Surrogate-model predictions

[surrogate r²SCAN+rVV10] Fd3̄m ZnGa₂O₄(100) with a Cmcm SnSe(010) overlayer: W_sep = 0.89 J/m^2
[surrogate r²SCAN+rVV10] Pnma Ca₂Si(011) with an I4/mcm Nb₅Si₃(100) overlayer (remark: this method failed a lab check: work of separation): W_sep = 1.98 J/m^2
[surrogate r²SCAN+rVV10] Mg(0001) on Ni2Si(100) (Co2Si structure) (remark: this method has passed no lab check, and failed one on pairs that react): W_sep = 2.48 J/m^2
[surrogate r²SCAN+rVV10] Fm-3m TiN(100) on F-43m InAs(110) (remark: this method failed a lab check: work of separation): W_sep = 0.79 J/m^2
[surrogate r²SCAN+rVV10] R3̄m TlBiTe₂(011̄2) with a P3̄m1 ThCu₂P₂(0001) overlayer: W_sep = 0.56 J/m^2
[surrogate r²SCAN+rVV10] I4₁md NbAs(103) with a Fm3̄m TbAs(100) overlayer: W_sep = 1.08 J/m^2
[surrogate r²SCAN+rVV10] R3̄m LiPb(101̄1) with a Pnma NiGe(001) overlayer: W_sep = 1.6 J/m^2
[surrogate r²SCAN+rVV10] P2₁2₁2 Pd₇Se₄(110) with an I4̄2m V₃S(100) overlayer: W_sep = 3.15 J/m^2
[surrogate r²SCAN+rVV10] Fm3̄m Rh(111) with a P4₁32 Nb₃Al₂C(110) overlayer: W_sep = 4.97 J/m^2
[surrogate r²SCAN+rVV10] I4̄2d MgGeAs₂(110) with a P4/mmm Ba₂Nb₅O₉(001) overlayer (remark: this method failed a lab check: work of separation): W_sep = 1.07 J/m^2
[surrogate r²SCAN+rVV10] Pna2₁ MgSiN₂(010) with a P6₃/mmc Ru(101̄0) overlayer (remark: this method failed a lab check: work of separation): W_sep = 2.37 J/m^2
[surrogate r²SCAN+rVV10] Cmcm CrB(021) with a P4/mmm MnGa(001) overlayer: W_sep = 5.94 J/m^2